Estimates, from a fitted model

For each compound: ML-estimated energy gap [electron volts]; ML-estimated formation energy [eV atom⁻¹]; ML-estimated modulus of compression [GPa]
Rb2Sn2Mg3O8 = 4.23 -2.35 84
Rb1.9Na0.1TeCl6 = 2.52 -1.42 15.6
CsSc(SO3)2 = 5.46 -2.23 31.5
Ba0.92B0.08CuSeF = 2.91 -2.16 59
Gd3K3O12Te2 = 3.96 -2.52 99
Ba2LiFeB4O10 = 2.75 -2.73 73
Na0.96Rh1.06Ti0.94O4 = 1.69 -2.15 128
Ga0.9979Ni0.0021N = 3.35 -0.74 205
BeSi0.1Ge0.9Sb2 = 0.69 0.00 62
Ba3As2Se8 = 1.59 -1.19 30.3
MgCdGeS4 = 3.09 -0.91 46.8
Cr0.1Re0.9O2 = 0.68 -1.65 256
RbNaZrSe3 = 1.80 -1.52 24.5
SmAs3C3NClO13 = 4.47 -1.59 34.0
Pnma SnHgSe3 = 1.44 -0.36 28.5
CsHoCd0.9Zn0.1S3 = 3.16 -1.68 30.3
Ni2GeSe4 = 0.67 -0.38 75
In2Ag2Se3S = 1.46 -0.48 45.0
I41/amd CeHfO4 = 3.22 -3.79 198
Na0.88Cu0.12In5S8 = 2.04 -0.81 63
CsBiTe2 = 0.54 -0.63 26.2
EuCu2SnSe3.75S0.25 = 1.55 -0.86 47.0
R-3 Nd6TeS12 = 2.05 -1.92 69
NaSe2O3 = 3.99 -1.13 27.3